ML estimates for known or invented materials (not first-principles results).

ML-r2SCAN+rVV10 predicts that Sr2Si9H14C5S8O5 (space group P2, monoclinic) has a mean sound speed of 2.98 km s⁻¹. ML-r2SCAN+rVV10 gives P6/mmm LaCu2(0001) on Fm-3m K2O(111) a shortest nearest-neighbour distance across the interface of 2.91 Å. ML-DFT (r2SCAN) gives BiPbMn (space group F-43m, cubic) an E_coh of 2.63 eV/atom. ML-DFT (r2SCAN) gives Ca8PdAg2 (space group C2/m) a spectral reflectance R(λ) at 550 nm of 69.0 %. ML-r2SCAN+U gives ScNb3Ti8 (space group Cm) a ZPE of 33.7 meV per atom. ML-DFT (r2SCAN) predicts that BiMn3Ba8O2 (space group Cmcm, orthorhombic) has an imaginary part of the interband dielectric function at 2 eV of 9.3. ML-DFT (r2SCAN) predicts that Sr10Ba5Sb6O6 (space group Cc, monoclinic) has a calculated density of 4.98 g/cc. ML-DFT (r2SCAN) predicts that Co3Re2Si (space group P6_3/mmc, hexagonal) has a Fermi-level spin polarization magnitude of 4.4 %. ML-r2SCAN+rVV10 with HSE06 band edges gives a tellurium self-interstitial in ordered MgTe0.75Se0.25 (space group R3m, rhombohedral) (growth conditions most conducive to defect formation) (remark: further charges may be stable) a formation energy (charge +2, Fermi level at VBM) of 1.00 eV. ML-DFT (r2SCAN) gives ordered Mg3Ge0.5Sn0.5 (space group P-3c1, trigonal) a lowest plasma frequency ω_p of 5.05 eV. ML-r2SCAN+rVV10 gives In2CuSc (space group I4/mmm, tetragonal) a net magnetic moment μ of 0.000 μB/atom. ML-DFT (r2SCAN) predicts that EuMgFe2Si2Pd2 (space group I4/mmm) has a maximum spin moment within an atomic sphere of 6.53 Bohr magnetons.